This document contains no calculations or measurements, only machine-learned estimates of what each named method would give. Some random noise has been added.

Density functional theory with surrogate r2SCAN puts the relaxed work of separation (cost per unit area of detaching the film, with the impurity on the more favourable face) for the Ir(001)-on-TiO2-terminated BaTiO₃(001) interface carrying C at a coverage of 0.11 ML (remark: not checked against measurements) at 1.0 J/m².
With exchange and correlation described by surrogate r2SCAN, the work of separation for the Tl(0001)/MoSi₂(001) boundary decorated with an amount of F equivalent to 1.44 ML (remark: not checked against measurements) is 0.0 J/m².
Based on surrogate r²SCAN+rVV10, the relaxed work of separation (impurity left on the energetically preferred surface) for Rh(111) on baddeleyite-type ZrO₂(-111) with 5.3e14 atoms/cm² of Cl trapped beneath the film (remark: this method failed a lab check: a work of adhesion's change between two substrates) is estimated at 0.4 J/m².
As for Mo(110) on Ni₂Si(100) with an amount of N equivalent to 0.64 ML trapped beneath the film (remark: this method has passed no lab check, and failed one on pairs that react), the work of separation after relaxation with surrogate r²SCAN+rVV10 comes out at 2.45 J/m².
In the surrogate r2SCAN description of the Sb(0001)-on-baddeleyite-type HfO₂(-111) interface carrying Al at 2.25 monolayer coverage (remark: not checked against measurements), the interfacial work of separation is about 0.5 J/m².
Density functional theory with surrogate r2SCAN puts the impurity-modified work of separation for Bi(0001) on HfSi₂(111) with B at 7.0 atoms per nm² trapped beneath the film (remark: not checked against measurements) at 0.47 J/m².
Our surrogate r²SCAN+rVV10 estimate of the relaxed work of separation for the W(110)/Al₂SiO₅(001) interface with a sheet density of 3.3e14 F atoms per cm² (remark: this method failed a lab check: a work of adhesion's change between two substrates) is 1.90 J/m².
For the Au(111)/Ti-terminated TiB₂(0001) boundary decorated with Mn at an areal density of 10.8 nm^-2 (remark: this method has passed no lab check, and failed one on pairs that react), surrogate r²SCAN+rVV10 gives the impurity-modified work of separation as 4.0 J/m².
Entry for RuO₂(100) coated with Pt(111), with 1 ML of S at the boundary (remark: this method has passed no lab check, and failed one on pairs that react): surrogate r²SCAN+rVV10 interfacial work of separation (both surfaces relaxed, impurity retained by the one that binds it more strongly) = 0.9 J/m².
The surrogate r²SCAN+rVV10 relaxed work of adhesion for Nb-terminated NbB₂(0001) coated with Be(0001), with 0.38 ML of H at the boundary (remark: this method has passed no lab check, and failed one on pairs that react) is 3.0 J/m².
The surrogate r2SCAN prediction for the interfacial work of separation (both surfaces relaxed, impurity retained by the one that binds it more strongly) of the Bi(0001)/NiSi(011) interface after the addition of S at 1.57 monolayer coverage (remark: not checked against measurements) is 0.2 J/m².
At the surrogate r2SCAN level, the work of adhesion (energy per area to part the interface into relaxed surfaces, leaving the impurity where the energy is lower) for an interface holding 12.6 C atoms per square nanometre between Pb(001) and Mo₂C(101) (remark: not checked against measurements) is 0.0 J/m².
In surrogate r²SCAN+rVV10, the relaxed work of adhesion associated with Ir(111) in contact with ZnGa₂O₄(001) across an interface containing Ti at a dose of 7.2e14 cm^-2 (remark: this method failed a lab check: a work of adhesion's change between two substrates) is 3.3 J/m².
The surrogate r²SCAN+rVV10 relaxed work of separation (impurity left on the energetically preferred surface) for the Cu(111)/MoSi-terminated Mo₃Si(001) boundary decorated with H at a coverage of 0.41 ML (remark: this method has passed no lab check, and failed one on pairs that react) is 2.6 J/m².
Density functional theory with surrogate r2SCAN puts the impurity-modified work of separation for Ir(111) on baddeleyite-type ZrO₂(-111) with 4.5 Mg atoms per square nanometre trapped beneath the film (remark: not checked against measurements) at 1.1 J/m².
Within surrogate r²SCAN+rVV10, the work of separation (relaxed separated slabs minus the joined interface, per unit area, with the impurity on its preferred side) for the RuAl(110)/Mo₂C(111) stack with C at 3.4 atoms per nm² between the layers (remark: this method has passed no lab check, and failed one on pairs that react) comes to 3.8 J/m².
For a system consisting of Sb(0001)/NiSi(011) with B at 8.1 atoms per nm² between film and substrate (remark: this method has passed no lab check, and failed one on pairs that react), the surrogate r²SCAN+rVV10 relaxed separation energy per unit area is about 0.7 J/m².
In the case of Au(001) on Li₂O(110) with 4.5e14 Cl atoms per square centimetre where the two meet (remark: this method failed a lab check: a work of adhesion's change between two substrates), the interfacial work of separation from surrogate r²SCAN+rVV10 is 0.9 J/m².
